Estimates, from a fitted model

Columns: ML-estimated volume per atom [Å³]; ML-estimated isotropic shear modulus [GPa]; ML-estimated heat of formation [eV atom⁻¹]
K$_{12}$Si$_{2}$AgAs$_{6}$P = 30.8, 10, -0.55
Bi5Lu3O12 = 15.50, 43, -2.23
Eu$_{2}$CCl$_{2}$ = 25.2, 17, -1.67
Fe4I2O5 [P21] = 18.02, 22, -1.32
Fe$_{2}$PtC$_{4}$N$_{4}$ = 15.16, 23, 0.16
Hf$_{0.08}$Ti$_{0.92}$ [Im$\bar{3}$m, no. 229] = 18.10, 33, -0.01
CeCuP$_{2}$ = 18.40, 53, -1.02
Ta$_{2}$H$_{15}$N$_{6}$F$_{7}$ = 8.84, 14, -1.20